Machine-learning estimates (not simulated directly):

According to ML-DFT (r2SCAN), orthorhombic Nd3Pt3Ag8 (Immm) has an interband ε2 (2 eV) of 14.3. At the ML-DFT (r2SCAN) level, TiLaC2 (R3m) shows an interband ε2 (2 eV) of 12.5. At the ML-DFT (r2SCAN) level, orthorhombic ScPt3 (Immm) shows an interband ε2 (2 eV) of 25.2. According to ML-r2SCAN+rVV10, monoclinic TaMn2Nb6 (C2/m) has an interband ε2 (2 eV) of 28.2.